Estimates for ideal, clean interfaces

BaSnF₆(10-10) [R-3]/ZrO₂(001) [P4₂/nmc] junction by ML-estimated r²SCAN+rVV10 => work of separation (WoS) 1.22 J m⁻²
CaF₂(111) [Fm-3m]/LuPO₄(100) [I4₁/amd] junction by ML-estimated r²SCAN+rVV10 => work of separation (WoS) 1.07 J m⁻²
Y(0001) on Ca-ended CaTiO3(010) (orthorhombic perovskite structure) by ML-estimated r²SCAN+rVV10 (remark: this method failed a lab check: a work of adhesion's change between two substrates) => interfacial cleavage energy 1.46 J m⁻²
Mo-terminated MoB₂(0001) with a Ni(111) overlayer by ML-estimated r²SCAN+rVV10 (remark: this method has passed no lab check, and failed one on pairs that react) => interfacial cleavage energy 4.84 J m⁻²
CuZn(110) on SiO2(001) (α-cristobalite structure) by ML-estimated r²SCAN+rVV10 (remark: this method failed a lab check: a work of adhesion's change between two substrates) => interfacial cleavage energy 1.51 J m⁻²
HfMo₂(111) [Fd-3m]/BN(111)A [F-43m] junction by ML-estimated r²SCAN+rVV10 (remark: this method failed a lab check: work of separation) => work of separation (WoS) 4.72 J m⁻²
Pnma Co2Si(001) on R-3 ZnSnF6(01-12) by ML-estimated r²SCAN+rVV10 (remark: this method failed a lab check: work of separation) => work of separation (WoS) 0.68 J m⁻²
Fd-3m SrPd2(111) on Fm-3m Co2FeGa(100) by ML-estimated r²SCAN+rVV10 => work of separation (WoS) 2.43 J m⁻²
LiGa(111) [Fd-3m]/V₈N(100) [P4₂/mnm] junction by ML-estimated r²SCAN+rVV10 => work of separation (WoS) 2.79 J m⁻²
TaN-terminated Ta₂N(11−21) with an Ir(001) overlayer by ML-estimated r²SCAN+rVV10 (remark: this method has passed no lab check, and failed one on pairs that react) => interfacial cleavage energy 6.02 J m⁻²
ScPdSb(100) [F-43m]/Ba₂PdF₆(100) [Cmce] junction by ML-estimated r²SCAN+rVV10 => work of separation (WoS) 1.65 J m⁻²
WTe₂(001) [Pmn2₁]/Nb₂GaC(10-10) [P6₃/mmc] junction by ML-estimated r²SCAN+rVV10 => work of separation (WoS) 0.86 J m⁻²
Fm-3m Th(111) on R-3c Al2O3(0001) by ML-estimated r²SCAN+rVV10 (remark: this method failed a lab check: work of separation) => work of separation (WoS) 1.78 J m⁻²
La(0001) [P6₃/mmc]/PbTiO₃(100) [Pm-3m] junction by ML-estimated r²SCAN+rVV10 (remark: this method failed a lab check: work of separation) => work of separation (WoS) 2.83 J m⁻²
C2/m Sr2Ru3O10(10-1) on Pm-3m NbRh3(100) by ML-estimated r²SCAN+rVV10 => work of separation (WoS) 4.55 J m⁻²
Ni(100) [Fm-3m]/NaHoS₂(10-14) [R-3m] junction by ML-estimated r²SCAN+rVV10 (remark: this method failed a lab check: work of separation) => work of separation (WoS) 1.73 J m⁻²